Surrogate-model predictions

estimated r²SCAN+rVV10 predicts that P42/mnm RuO2(110) on P-4m2 InGaSb2(112) [zincblende (110)] (remark: this method failed a lab check: work of separation) has a work of separation of 1.41 J/m².

estimated r²SCAN+rVV10 predicts that Pd2Ge(10-10)/Ti5Si4(001) has a work of separation of 3.9 J/m².

estimated r²SCAN+rVV10 predicts that P63/mmc Tb(0001) on R-3 ScCl3(0001) (remark: this method failed a lab check: work of separation) has a work of separation of 0.89 J/m².

estimated r²SCAN+rVV10 gives NiSb(10-11)/Na2PtO2(001) (remark: this method failed a lab check: work of separation) a work of separation of 0.96 J/m².

estimated r²SCAN+rVV10 gives CsCl(100)/IrAs3(100) a work of separation of 0.33 J/m².

estimated r²SCAN+rVV10 predicts that SiO2(001) (α-cristobalite type) covered by La(111) (remark: this method failed a lab check: a work of adhesion's change between two substrates) has a work of separation of 2.95 J/m².

estimated r²SCAN+rVV10 gives P6/mmm BaAg5(10-10) on P6/mmm NbB2(10-11) a work of separation of 1.71 J/m².

estimated r²SCAN+rVV10 gives P4132 Mo3Al2C(100) on I4/m Nb4N5(001) a work of separation of 3.56 J/m².